Q: What does ML-DFT (r2SCAN) give for SrThGe2O7 [No. 5]?
A: The strongest infrared line's intensity is 1463 km/mol.

Task: estimate the ML-r2SCAN+rVV10 and r2SCAN result for RaMgAg2SnSe4S7 [Pnma].
Answer: strongest infrared line's intensity 502 km/mol

Q: What does ML-r2SCAN and HSE06 give for Er2CuAl4O10 [No. 14]?
A: The strongest infrared line's intensity is 1453 km/mol.

Task: estimate the ML-DFT (r2SCAN) result for Ba3Ca3ZnSn3S3O22 [No. 149].
Answer: strongest infrared line's intensity 4108 km/mol

Q: What does ML-r2SCAN+rVV10 and r2SCAN give for HgBeTe2 [No. 31]?
A: The strongest infrared line's intensity is 335 km/mol.

Task: estimate the ML-DFT (r2SCAN) result for Dy5As2P3N10 [No. 15].
Answer: strongest infrared line's intensity 3621 km/mol

Task: estimate the ML-DFT (r2SCAN) result for Zn3SrY2Sb2O12 [No. 146].
Answer: strongest infrared line's intensity 3146 km/mol

Task: estimate the ML-r2SCAN+U and HSE06 result for CaCr2(P2O7)2 [No. 2].
Answer: strongest infrared line's intensity 2938 km/mol

Q: What does ML-r2SCAN+U+rVV10 and HSE06 give for TlMo2S2Br7 [No. 59]?
A: The strongest infrared line's intensity is 195 km/mol.

Task: estimate the ML-r2SCAN+rVV10 and r2SCAN result for CsK2I3 [No. 63].
Answer: strongest infrared line's intensity 84 km/mol

Task: estimate the ML-r2SCAN+rVV10 and HSE06 result for CsGdSe2 [No. 166].
Answer: strongest infrared line's intensity 586 km/mol

Task: estimate the ML-r2SCAN and HSE06 result for Ca2Fe2OS2Cl2 [I4/mmm].
Answer: strongest infrared line's intensity 1415 km/mol